Learned estimates of DFT results

Within ML-r²SCAN+rVV10, RbCrGeSe3 (space group P21/m) is found to have a gap to the next-higher conduction band in the same spin channel of 0.11 eV. Within ML-r²SCAN, BaNiBiS3 (space group No. 2) is found to have a gap to the next-higher conduction band in the same spin channel of 0.07 eV. CrBiS3 (space group No. 62) was studied in ML-r²SCAN+rVV10, where its gap to the next-higher conduction band in the same spin channel equals 0.00 eV. Within ML-r²SCAN, K4NaPu3O12 (space group No. 229) is found to have a gap to the next-higher conduction band in the same spin channel of 0.06 eV. NaKFe2Cl8 (space group No. 12) was studied in ML-r²SCAN+U+rVV10, where its gap to the next-higher conduction band in the same spin channel equals 0.01 eV. Cs2YbV3AgF15 (space group No. 62) was studied in ML-r²SCAN, where its gap to the next-higher conduction band in the same spin channel equals 0.00 eV. LiAc2US6 (space group P1) was studied in ML-r²SCAN+rVV10, where its gap to the next-higher conduction band in the same spin channel equals 0.03 eV. SrCu6RuW2O15 (space group No. 38) was studied in ML-r²SCAN+U, where its gap to the next-higher conduction band in the same spin channel equals 0.04 eV.